Surrogate-model predictions

ML-estimated HSE06 run on 3C-SiC, Ge_Si-Cr_i pair (remark: shallow levels aren't counted) finished: E(+2/+1) − E_VBM = 1 eV
ML-HSE06 run on In2O3 (space group Ia-3), Fe_int in charge state +1, bixbyite finished: energy barrier for diffusion (excluding formation) = 0.61 eV
estimated HSE06 run on wurtzite GaN, Ni interstitial beside Ca on the Ga site finished: neutral complex dissociation energy = 2.29 eV
estimated HSE06 run on silicon, Ag-on-Si substitution paired with the Sn_Si substitutional defect at nearest-neighbour distance finished: neutral binding energy = 0.29 eV
ML-HSE06 run on α-Al2O3, N-on-O substitution paired with Be substituting for Al at nearest-neighbour distance (remark: shallow levels aren't counted) finished: transition level below conduction band (-1/-2) = 4.21 eV
ML-predicted HSE06 run on rutile GeO2, interstitial K atom paired with Ni at an interstitial site at nearest-neighbour distance (remark: shallow levels aren't counted) finished: thermodynamic charge transition level (+2/+1) from the valence band = 2.63 eV
surrogate HSE06 run on tungstenite (WS2) (space group P63/mmc), single Te atom replacing S immediately neighbouring the Na interstitial finished: energy gain upon Te_S(0) + Na_i(+1) → Te_S–Na_i(+1) = -0.04 eV
surrogate HSE06 run on monoclinic HfO2, 1NN complex of substitutional S on the O site with an interstitial Na atom (remark: shallow levels aren't counted) finished: transition level above valence band (+1/0) = 5.3 eV
ML-r2SCAN run on Co (space group P63/mmc), Se_Co-V_Co pair, hcp finished: migration enthalpy = 0.87 eV
ML-HSE06 run on rock-salt MgO, substitutional F on the O sublattice paired with Fe in place of one Mg atom (remark: shallow levels aren't counted) finished: energy of the +1/0 transition above the valence band top = 5.31 eV
surrogate HSE06 run on CuAu-I ordered InGaAs2, K_Ga-K_In complex, an ordered alloy finished: binding energy (Fermi level at the conduction band's bottom) = -0.29 eV
surrogate HSE06 run on zincite (ZnO), Cl on O's site next to interstitial C finished: binding energy (attraction positive) for Cl_O(+1) + C_i(+2) → Cl_O–C_i(+3) = -1.44 eV